# Surrogate-model predictions for possibly hypothetical materials

* GaAs₀.₆₈₇₅P₀.₃₁₂₅/AlAs₀.₃₁₂₅Sb₀.₆₈₇₅ heterojunction, coherently strained to (110)-oriented Al₀.₂₅Ga₀.₇₅As: ML-HSE06 with spin–orbit coupling (remark: this method failed a lab check) hole barrier from the first layer into the second -0.59 eV
* Si₀.₂₁₈₇₅Ge₀.₇₈₁₂₅/Si₀.₆₂₅Ge₀.₃₇₅ heterojunction, coherently strained to (001)-oriented Si₀.₇₅Ge₀.₂₅: ML-HSE06 with spin–orbit coupling (remark: this method failed a lab check) hole barrier from the first layer into the second 0.43 eV
* In₀.₃₇₅Al₀.₆₂₅N/Mg₀.₂₅Cd₀.₂₅Zn₀.₅O heterojunction, coherently strained to (0001)-oriented Cd₀.₂₅Zn₀.₇₅O: ML-HSE06 with spin–orbit coupling (remark: this method failed a lab check) hole barrier from the first layer into the second 0.09 eV
* Hg₀.₆₈₇₅Zn₀.₃₁₂₅Se₀.₁₂₅Te₀.₈₇₅/Hg₀.₃₁₂₅Cd₀.₆₂₅Mg₀.₀₆₂₅Te heterojunction, coherently strained to (001)-oriented CdTe: ML-HSE06 with spin–orbit coupling (remark: this method failed a lab check) hole barrier from the first layer into the second 0.23 eV